formula, space group, case, theory, remark, result
hexagonal Ga₃GdIn₂, P6/mmm, -, ML-r²SCAN, -, elastic stiffness C11 94 GPa
monoclinic FISn, P2₁, -, ML-HSE, -, estimated band gap with SOC 2.86 eV
hexagonal Ag₃Au₂PdZr₃, P6̄2m, -, ML-r²SCAN, -, bulk modulus under hydrostatic loading 138 GPa
triclinic Fe₃Li₅O₈, P1̄, -, ML-r2SCAN+U, -, Young's modulus (Y) 187 GPa
Mg7Ga, P-6m2, -, ML-r²SCAN, -, reflectance (λ = 450 nm) 88.9 %
tetragonal CuIrRh₂Y₄, P4/mmm, -, ML-r²SCAN, -, imaginary part of the interband dielectric function at 1.25 eV 18.7
orthorhombic CuSe₂SrTeY, Cmcm, -, ML-r2SCAN+rVV10, -, estimated band gap with SOC 0.85 eV
trigonal Ag₂CaGa₂Sc, P3̄m1, -, ML-r²SCAN, -, imaginary part of the interband dielectric function at 3 eV 10.0
rhombohedral AlK₂P₂S₈, R3̄m, -, ML-r2SCAN+rVV10, -, elastic stiffness C11 37 GPa
"rubidium hexachlorotellurate (111) [Fm3̄m]/AlInP₂(112) [P4̄m2] [zincblende (110)] stack, coincidence cell 4", -, -, ML-r2SCAN+rVV10, -, dipole-induced potential shift at the interface -1.21 eV
tetragonal Co₂Ni₃Sn, P4/mmm, -, ML-r²SCAN, -, imaginary part of the interband dielectric function at 1.5 eV 27.2
InGaO₃(0001) [P6₃/mmc]/tin dioxide (100) [P4₂/mnm] stack, -, -, ML-r2SCAN+rVV10, -, dipole-induced potential shift at the interface -0.78 eV
orthorhombic HfLaS₄Sb, Imma, -, ML-r²SCAN, -, width of the photon-energy range with hyperbolic dispersion 0.225 eV
RaZnB2O5, C2, at 300 K, ML-r²SCAN, -, median lifetime of the phonons responsible for heat conduction 10.1 ps
trigonal Bi₂O₇Ra₃, P3̄1m, -, ML-r²SCAN, -, Debye temperature TD 293 K
orthorhombic AsDy₂FeO₇, Imma, -, ML-r2SCAN+U, 4f moments left out, net magnetization 0.000 μB per atom
trigonal Au₂Nb, P3̄, -, ML-r²SCAN, -, elastic stiffness C33 290 GPa
cubic CaSe₈Zn₇, F4̄3m, "interstitial H atom, growth conditions most conducive to defect formation", ML-r2SCAN with HSE06 band edges, further charges may be stable, E_form at the VBM (q = -1) 3.66 eV
Co3InSn2, P6/mmm, -, ML-GGA-PBEsol, -, magnitude of the spin polarization at the Fermi level 0.7 %
orthorhombic Mn₂Sc₅Y, Immm, -, ML-r²SCAN, -, solar absorptance αs (opaque) 45.4 %
V2PtO6, C2/m, at 300 K, ML-r2SCAN+U+rVV10, -, thermal diffusivity α (lattice only) 3.64 mm²/s
orthorhombic S₅SnSr₂Zn, Cmc2₁, -, ML-r2SCAN+rVV10 shifted to the HSE06 gap, -, Δn(λ → ∞) 0.095
Ca2Pd3Ga4Al, P-4m2, -, ML-r²SCAN, -, imaginary part of the interband dielectric function at 1 eV 32.5
tetragonal Al₄CoNi₃, P4/mmm, -, ML-r²SCAN, -, imaginary part of the interband dielectric function at 1.5 eV 7.9
monoclinic NbO₄Y, P2/c, -, ML-r²SCAN, -, phonon free energy at 600 K -38 meV atom⁻¹
orthorhombic BaCe₂Ga₄, Immm, -, ML-r²SCAN, -, Poisson ratio 0.238
tetragonal Ca₃In₁₂Zn, P4/mmm, -, ML-r²SCAN, -, imaginary part of the interband dielectric function at 0.5 eV 159
orthorhombic Ag₃Ca₂Zn₄, Fmmm, -, ML-r²SCAN, -, bulk modulus under hydrostatic loading 63 GPa
monoclinic Ga₂S₃, Cm, -, ML-r2SCAN+rVV10 and r2SCAN, -, h⁺ polaron binding energy 74 meV
tetragonal Cs₂HfHgTe₄, I4̄2m, -, ML-r2SCAN+rVV10, -, mh (∥ ab) 0.94 m_0
tetragonal MnS₄TiZn₂, I4̄2m, -, ML-r2SCAN shifted to the HSE06 gap, -, Δn(λ → ∞) 0.069
BiAsOTe, P21, -, ML-r2SCAN shifted to the HSE06 gap, -, estimated excess of the optical onset over the energy gap 0.394 eV